Predictions of a model fitted to DFT for possibly hypothetical materials (not simulated directly):

AcI2Br (Cmcm) was studied in ML-DD-RSH-CAM with spin-orbit coupling, where its predicted band gap equals 4.42 eV.